Estimates from a network trained on simulations for possibly hypothetical materials (not simulated directly)

| compound | space group | theory | result |
|---|---|---|---|
| CHN5Zr3 | Cc | ML-r2SCAN+rVV10 | hole mass 1.8 m_e |
| Ba36Te3Pd8Au15 | C2/m | ML-r2SCAN+rVV10 | bulk modulus 21 GPa |